| Crystal | Symmetry | System | Method | Result |
|---|---|---|---|---|
| Ir2PtTe6(20-1) slab | C2/m | - | ML-DFT (r2SCAN) | adsorption energy of C by r2SCAN 3.93 eV |
| CaSr2Si2(017) slab | Immm | - | ML-RPBE | adsorption energy of CO by RPBE -1.08 eV |
| NiY2Si(11-1) slab | P21/m | - | ML-DFT (r2SCAN) | adsorption energy of H2O by r2SCAN -1.00 eV |
| BiSc(100) slab | Fm-3m | - | ML-RPBE | adsorption energy of H by RPBE 0.81 eV |
| Ni5Mn2As3(311) slab | Cmc21 | - | ML-RPBE | adsorption energy of H by RPBE -0.56 eV |
| VCrGeC | P-3m1 | (02-21) surface | an ML model of the study of adsorption in HSE06+D4 (starting from r²SCAN+rVV10's structures) | adsorption energy of S by HSE06+D4 -1.82 eV |
| GaAu3Rh4(114) slab | I4/mmm | - | ML-DFT (r2SCAN) | adsorption energy of F by r2SCAN 0.07 eV |
| MoCr2O7(010) slab | Cm | - | ML-RPBE | adsorption energy of S by RPBE 0.38 eV |
| InSc3Na4Te8(12-32) slab | R3m | - | ML-RPBE | adsorption energy of H by RPBE 0.50 eV |
| Sc2LaB6(0001) slab | P6/mmm | - | ML-DFT (r2SCAN) | adsorption energy of S by r2SCAN -3.29 eV |
| PdRh(110) slab | Pm-3m | - | ML-DFT (r2SCAN) | adsorption energy of H by r2SCAN -0.66 eV |
| SnNi2Mg2Ge(100) slab | Pnma | - | ML-RPBE | adsorption energy of N by RPBE 0.28 eV |
| Pt4Ni2Co3(100) slab | C2/m | - | an ML model of the study of adsorption in HSE06 (starting from r²SCAN's structures) | adsorption energy of H by HSE06 -0.58 eV |
| BeTl2SiS4(100) slab | I-4 | - | ML-RPBE | adsorption energy of H by RPBE 1.18 eV |
| Co3B | Pnma | (010) surface | ML-DFT (r2SCAN) | adsorption energy of H by r2SCAN -0.69 eV |
| In6Pt4Ba(10-10) slab | P-6m2 | - | ML-RPBE | adsorption energy of OH by RPBE -0.60 eV |